At the ML-r2SCAN with HSE06's shift level, non-crystalline Hf$_{17.2}$Al$_{7.4}$Ti$_{7.4}$Y$_{3.2}$O$_{64.9}$ (remark: a learned potential made the glass; this method failed a lab check) shows a predicted Tauc bandgap E$_g$ of 4.36 eV.

At the ML-r2SCAN with HSE06's shift level, non-crystalline Zr$_{11.5}$Ge$_{10.6}$Ta$_8$Si$_{1.9}$O$_{68}$ (remark: a learned potential made the glass; this method failed a lab check) shows a predicted Tauc bandgap E$_g$ of 5.08 eV.

At the ML-r2SCAN with HSE06's shift level, non-crystalline Ti$_{16.2}$Hf$_{15.6}$Nb$_{1.3}$O$_{66.9}$ (remark: a learned potential made the glass; this method failed a lab check) shows a predicted Tauc bandgap E$_g$ of 4.16 eV.

According to ML-r2SCAN with HSE06's shift, non-crystalline Hf$_{20.6}$Zr$_{9.8}$Pb$_{4.5}$O$_{65.2}$ (remark: a learned potential made the glass; this method failed a lab check) has a predicted Tauc bandgap E$_g$ of 4.40 eV.

At the ML-r2SCAN with HSE06's shift level, non-crystalline Hf$_{29.8}$W$_{1.6}$Si$_{1.3}$O$_{67.2}$ (remark: a learned potential made the glass; this method failed a lab check) shows a predicted Tauc bandgap E$_g$ of 4.59 eV.

At the ML-r2SCAN with HSE06's shift level, amorphous W58Ni28Hf14 oxide (remark: a learned potential made the glass; this method failed a lab check) shows a predicted Tauc bandgap E$_g$ of 4.16 eV.

At the ML-r2SCAN with HSE06's shift level, non-crystalline Si$_{24.8}$Al$_{8.5}$Zn$_{2.1}$O$_{64.5}$ (remark: a learned potential made the glass; this method failed a lab check) shows a predicted Tauc bandgap E$_g$ of 6.03 eV.

According to ML-r2SCAN with HSE06's shift, non-crystalline Al$_{28}$P$_{4.5}$B$_{3.8}$Si$_{1.5}$O$_{62.1}$ (remark: a learned potential made the glass; this method failed a lab check) has a predicted Tauc bandgap E$_g$ of 6.21 eV.

At the ML-r2SCAN with HSE06's shift level, non-crystalline Si$_{28.6}$Ca$_{8.7}$Al$_{6.1}$O$_{19.8}$N$_{36.8}$ (remark: a learned potential made the glass; this method failed a lab check) shows a predicted Tauc bandgap E$_g$ of 4.80 eV.

At the ML-r2SCAN with HSE06's shift level, amorphous Ta46Y45Si9 oxide (remark: a learned potential made the glass; this method failed a lab check) shows a predicted Tauc bandgap E$_g$ of 5.02 eV.

According to ML-r2SCAN with HSE06's shift, amorphous Si47Al30Ni23 oxynitride with 50% N (remark: a learned potential made the glass; this method failed a lab check) has a predicted Tauc bandgap E$_g$ of 3.90 eV.

At the ML-r2SCAN with HSE06's shift level, non-crystalline Si$_{23.4}$Zr$_{8.1}$Al$_{6.9}$O$_{38.2}$N$_{23.4}$ (remark: a learned potential made the glass; this method failed a lab check) shows a predicted Tauc bandgap E$_g$ of 3.93 eV.

At the ML-r2SCAN with HSE06's shift level, non-crystalline gallium-indium-germanium-tellurium (25 at.% Ga, 13 at.% In, 23 at.% Ge and 39 at.% Te) (remark: a learned potential made the glass; this method failed a lab check) shows a predicted Tauc bandgap E$_g$ of 0.55 eV.

According to ML-r2SCAN with HSE06's shift, non-crystalline Si$_{22.5}$Zr$_{11.6}$O$_{61.3}$N$_{4.6}$ (remark: a learned potential made the glass; this method failed a lab check) has a predicted Tauc bandgap E$_g$ of 5.04 eV.

According to ML-r2SCAN with HSE06's shift, non-crystalline tungsten-antimony-selenium (6 at.% W, 88 at.% Sb and 6 at.% Se) (remark: a learned potential made the glass; this method failed a lab check) has a predicted Tauc bandgap E$_g$ of 0.41 eV.

At the ML-r2SCAN with HSE06's shift level, amorphous P24Sb7S44Se25 (remark: a learned potential made the glass; this method failed a lab check) shows a predicted Tauc bandgap E$_g$ of 2.04 eV.

At the ML-r2SCAN with HSE06's shift level, non-crystalline Zr$_{17.8}$Si$_{11}$Sr$_{6.8}$O$_{64.4}$ (remark: a learned potential made the glass; this method failed a lab check) shows a predicted Tauc bandgap E$_g$ of 5.47 eV.

At the ML-r2SCAN with HSE06's shift level, non-crystalline bismuth-germanium (41 at.% Bi and 59 at.% Ge) (remark: a learned potential made the glass; this method failed a lab check) shows a predicted Tauc bandgap E$_g$ of 0.45 eV.

According to ML-r2SCAN with HSE06's shift, non-crystalline Si$_{21.4}$Zr$_{7.5}$Sr$_{6.8}$O$_{64.4}$ (remark: a learned potential made the glass; this method failed a lab check) has a predicted Tauc bandgap E$_g$ of 5.88 eV.

According to ML-r2SCAN with HSE06's shift, amorphous Ge28Te47In25 (remark: a learned potential made the glass; this method failed a lab check) has a predicted Tauc bandgap E$_g$ of 0.44 eV.

According to ML-r2SCAN with HSE06's shift, non-crystalline Al$_{16.6}$P$_{13.2}$Ge$_{4.1}$O$_{66.1}$ (remark: a learned potential made the glass; this method failed a lab check) has a predicted Tauc bandgap E$_g$ of 5.81 eV.

According to ML-r2SCAN with HSE06's shift, non-crystalline Nb$_{17.9}$Ti$_{12.4}$O$_{69.7}$ (remark: a learned potential made the glass; this method failed a lab check) has a predicted Tauc bandgap E$_g$ of 4.09 eV.

At the ML-r2SCAN with HSE06's shift level, amorphous Al47Si37Hf16 oxynitride with 44% N (remark: a learned potential made the glass; this method failed a lab check) shows a predicted Tauc bandgap E$_g$ of 4.34 eV.

According to ML-r2SCAN with HSE06's shift, non-crystalline Y$_{23}$Ti$_{14.1}$O$_{62.8}$ (remark: a learned potential made the glass; this method failed a lab check) has a predicted Tauc bandgap E$_g$ of 4.51 eV.

According to ML-r2SCAN with HSE06's shift, non-crystalline Hf$_{29.1}$Sc$_{3.9}$Si$_{4.3}$Al$_2$O$_{30.3}$N$_{30.3}$ (remark: a learned potential made the glass; this method failed a lab check) has a predicted Tauc bandgap E$_g$ of 3.41 eV.

At the ML-r2SCAN with HSE06's shift level, amorphous Hf77Si23 oxynitride with 45% N (remark: a learned potential made the glass; this method failed a lab check) shows a predicted Tauc bandgap E$_g$ of 3.60 eV.

At the ML-r2SCAN with HSE06's shift level, non-crystalline La$_{15.7}$Si$_{12.5}$Hf$_{5.7}$Ta$_{1.8}$O$_{64.3}$ (remark: a learned potential made the glass; this method failed a lab check) shows a predicted Tauc bandgap E$_g$ of 5.76 eV.

At the ML-r2SCAN with HSE06's shift level, non-crystalline Hf$_{22.6}$Lu$_{16.4}$O$_{43.3}$N$_{17.7}$ (remark: a learned potential made the glass; this method failed a lab check) shows a predicted Tauc bandgap E$_g$ of 3.68 eV.

At the ML-r2SCAN with HSE06's shift level, non-crystalline In$_{36.2}$Ta$_{2.7}$O$_{61.1}$ (remark: a learned potential made the glass; this method failed a lab check) shows a predicted Tauc bandgap E$_g$ of 2.34 eV.

At the ML-r2SCAN with HSE06's shift level, non-crystalline Si$_{24.9}$Zr$_{6.7}$B$_2$O$_{66.3}$ (remark: a learned potential made the glass; this method failed a lab check) shows a predicted Tauc bandgap E$_g$ of 6.03 eV.

According to ML-r2SCAN with HSE06's shift, non-crystalline Ti$_{22.5}$Sc$_{4.7}$Zr$_{3.4}$Nb$_3$O$_{66.4}$ (remark: a learned potential made the glass; this method failed a lab check) has a predicted Tauc bandgap E$_g$ of 4.12 eV.

According to ML-r2SCAN with HSE06's shift, amorphous Hf78Nb22 oxide (remark: a learned potential made the glass; this method failed a lab check) has a predicted Tauc bandgap E$_g$ of 4.38 eV.